ML-DFT (r2SCAN) predicts that the (213̄0) surface of Cd₂Si₃O₈ (space group P6₃mc, #186) has an IP of 6.70 eV. ML-DFT (r2SCAN) gives the (101̄) surface of LiBiCl₄ (space group P2₁/c, #14) an IP of 7.78 eV. ML-DFT (r2SCAN) gives the (010) surface of Li₃Lu₃Hf₃Al₂S₁₅ (space group Pccm, #49) an IP of 6.23 eV. ML-DFT (r2SCAN) gives the (112̄0) surface of Ge₉N₁₀ (space group P6₃/m, #176) an IP of 5.18 eV. ML-r2SCAN+rVV10 predicts that the (112) surface of K2Sn3Se6 (space group P-4m2) has an IP of 4.96 eV. ML-DFT (r2SCAN) predicts that the (201) surface of C₉H₁₈N₄O₅ (space group P2₁, #4) has an IP of 5.77 eV. ML-DFT (r2SCAN) gives the (022̄1) surface of B₂AsPS₆ (space group R3, #146) an IP of 6.04 eV. ML-DFT (r2SCAN) predicts that the (011) surface of NO₂F (space group I222, #23) has an IP of 9.03 eV. ML-r2SCAN+rVV10 gives the (103) surface of LiIn₂AsS₂ (space group I4̄m2, #119) an IP of 5.50 eV. ML-DFT (r2SCAN) predicts that the (001) surface of Na₃Si₂AgO₆ (space group P1̄, #2) has an IP of 4.61 eV. ML-r2SCAN+rVV10 predicts that the (40-1) surface of RuONH (space group C2/m) has an IP of 4.50 eV. ML-DFT (r2SCAN) predicts that the (121) surface of In₃Fe₃Cu₄O₁₁ (space group Pnma, #62) has an IP of 4.91 eV. ML-DFT (r2SCAN) gives the (101) surface of Pb(IO3)2 (space group P21/c) an IP of 6.62 eV. ML-DFT (r2SCAN) predicts that the (110) surface of Li₂TiO₃ (space group Cmcm, #63) has an IP of 6.07 eV. ML-DFT (r2SCAN) predicts that the (221) surface of Li₃Ti₄Ir₄CuSi₄ (space group P4̄3m, #215) has an IP of 3.60 eV. ML-r2SCAN+rVV10 gives the (0001) surface of LaSeI (space group P3̄m1, #164) an IP of 6.71 eV.